ML estimates for possibly hypothetical materials (not first-principles results):

ML-HSE06 + SOC run on junction between ZnxMg1−xS (x = 0.25) and GaAs, strained to Ge (110) (remark: this method failed a lab check) finished: conduction-band edge of GaAs above that of Zn0.25Mg0.75S = -0.35 eV
ML-HSE06 + SOC run on junction between Zn0.375Mg0.625Se0.625Te0.375 and CdS1−xTex (x = 0.6875), strained to InP (110) (remark: this method failed a lab check) finished: conduction-band edge of CdS0.3125Te0.6875 above that of Zn0.375Mg0.625Se0.625Te0.375 = -0.71 eV
ML-HSE06 + SOC run on junction between In0.5625Al0.4375As0.9375P0.0625 and CdS, strained to Zn0.375Cd0.625Se (001) (remark: this method failed a lab check) finished: conduction-band edge of CdS above that of In0.5625Al0.4375As0.9375P0.0625 = -0.41 eV
ML-HSE06 + SOC run on junction between AlP and InxGa1−xAs (x = 0.3125), strained to InP (001) (remark: this method failed a lab check) finished: conduction-band edge of In0.3125Ga0.6875As above that of AlP = -0.21 eV